# Output of a DFT surrogate (not first-principles results)

With ML-r2SCAN, we obtain for the RuSc–Al<sub>2</sub>O<sub>3</sub> interface (remark: a learned potential made the glass) a unrelaxed work of separation of 3.42 J/m².

Calculations on the largely disordered Cu<sub>3</sub>Tc–Al<sub>2</sub>O<sub>3</sub> interface with ML-r2SCAN (remark: a learned potential made the glass) yield a unrelaxed work of separation of 1.42 J/m².

With ML-r2SCAN, we obtain for the Hf<sub>3</sub>Ta–Al<sub>2</sub>O<sub>3</sub> interface (remark: a learned potential made the glass) a unrelaxed work of separation of 3.98 J/m².

Calculations on crystalline NbZrN2 on amorphous Al2O3 with ML-r2SCAN (remark: a learned potential made the glass) yield a unrelaxed work of separation of 1.16 J/m².

Calculations on the CaAu–HfO<sub>2</sub> interface with ML-r2SCAN (remark: a learned potential made the glass) yield a unrelaxed work of separation of 2.32 J/m².

With ML-r2SCAN, we obtain for crystalline ScZrN2 on amorphous Al2O3 with 2 O/nm² between them (remark: a learned potential made the glass) a unrelaxed work of separation of 3.71 J/m².

With ML-r2SCAN, we obtain for the Nb<sub>3</sub>Al–Al<sub>2</sub>O<sub>3</sub> interface (remark: a learned potential made the glass) a unrelaxed work of separation of 2.00 J/m².

Calculations on the NiSc–ZrO<sub>2</sub> interface with ML-r2SCAN (remark: a learned potential made the glass) yield a unrelaxed work of separation of 3.89 J/m².

Calculations on the Zr<sub>3</sub>Lu–SiO<sub>2</sub> interface with ML-r2SCAN (remark: a learned potential made the glass) yield a unrelaxed work of separation of 3.14 J/m².

Calculations on Sc3Ir on amorphous ZrO2 with 4.5 O/nm² between them with ML-r2SCAN (remark: a learned potential made the glass) yield a unrelaxed work of separation of 4.29 J/m².

With ML-r2SCAN, we obtain for crystalline HfNbC2 on amorphous HfO2 with 7 O/nm² between them (remark: a learned potential made the glass) a unrelaxed work of separation of 2.86 J/m².

Calculations on the BaZr–ZrO<sub>2</sub> interface with ML-r2SCAN (remark: a learned potential made the glass) yield a unrelaxed work of separation of 2.87 J/m².

With ML-r2SCAN, we obtain for the Ba<sub>3</sub>Ti–SiO<sub>2</sub> interface (remark: a learned potential made the glass) a unrelaxed work of separation of 3.00 J/m².

Calculations on the largely disordered BePb–ZrO<sub>2</sub> interface, interfacial oxygen 4.5 nm⁻² with ML-r2SCAN (remark: a learned potential made the glass) yield a unrelaxed work of separation of 3.42 J/m².

Calculations on the largely disordered Lu<sub>3</sub>W–HfSiO<sub>4</sub> interface with ML-r2SCAN (remark: a learned potential made the glass) yield a unrelaxed work of separation of 3.84 J/m².

With ML-r2SCAN, we obtain for Pb3Nb on amorphous Al2O3 (remark: a learned potential made the glass) a unrelaxed work of separation of 0.26 J/m².

With ML-r2SCAN, we obtain for the Nb<sub>3</sub>Mg–SiO<sub>2</sub> interface (remark: a learned potential made the glass) a unrelaxed work of separation of 1.55 J/m².

With ML-r2SCAN, we obtain for the crystalline Nb<sub>3</sub>Ta–Al<sub>2</sub>O<sub>3</sub> interface (remark: a learned potential made the glass) a unrelaxed work of separation of 3.09 J/m².

With ML-r2SCAN, we obtain for crystalline Mo3ZrN4 on amorphous SiO2 (remark: a learned potential made the glass) a unrelaxed work of separation of 1.07 J/m².

Calculations on the Ir<sub>3</sub>Re–Al<sub>2</sub>O<sub>3</sub> interface with ML-r2SCAN (remark: a learned potential made the glass) yield a unrelaxed work of separation of 1.57 J/m².

Calculations on the crystalline Zr<sub>3</sub>Sc–ZrO<sub>2</sub> interface with ML-r2SCAN (remark: a learned potential made the glass) yield a unrelaxed work of separation of 4.58 J/m².

With ML-r2SCAN, we obtain for the Ga<sub>3</sub>Cr–Al<sub>2</sub>O<sub>3</sub> interface (remark: a learned potential made the glass) a unrelaxed work of separation of 0.65 J/m².

Calculations on the largely disordered Ga<sub>3</sub>Cr–ZrO<sub>2</sub> interface, interfacial oxygen 2 nm⁻² with ML-r2SCAN (remark: a learned potential made the glass) yield a unrelaxed work of separation of 1.73 J/m².

With ML-r2SCAN, we obtain for the crystalline HfTiC<sub>2</sub>–ZrO<sub>2</sub> interface (remark: a learned potential made the glass) a unrelaxed work of separation of 2.05 J/m².

Calculations on the crystalline Ru<sub>3</sub>Nb–HfO<sub>2</sub> interface, interfacial oxygen 7 nm⁻² with ML-r2SCAN (remark: a learned potential made the glass) yield a unrelaxed work of separation of 2.69 J/m².

With ML-r2SCAN, we obtain for the VSi<sub>3</sub>–ZrO<sub>2</sub> interface (remark: a learned potential made the glass) a unrelaxed work of separation of 1.76 J/m².

With ML-r2SCAN, we obtain for the IrTa–HfO<sub>2</sub> interface, interfacial oxygen 2 nm⁻² (remark: a learned potential made the glass) a unrelaxed work of separation of 3.69 J/m².

Calculations on the crystalline HfC–SiO<sub>2</sub> interface with ML-r2SCAN (remark: a learned potential made the glass) yield a unrelaxed work of separation of 1.02 J/m².

With ML-r2SCAN, we obtain for the IrRh–HfSiO<sub>4</sub> interface (remark: a learned potential made the glass) a unrelaxed work of separation of 0.87 J/m².

With ML-r2SCAN, we obtain for the Hf<sub>3</sub>Sc–Al<sub>2</sub>O<sub>3</sub> interface (remark: a learned potential made the glass) a unrelaxed work of separation of 4.06 J/m².

With ML-r2SCAN, we obtain for largely disordered LuNi on amorphous Al2O3 with 4.5 O/nm² between them (remark: a learned potential made the glass) a unrelaxed work of separation of 3.68 J/m².

Calculations on AlPd on amorphous Al2O3 with ML-r2SCAN (remark: a learned potential made the glass) yield a unrelaxed work of separation of 1.39 J/m².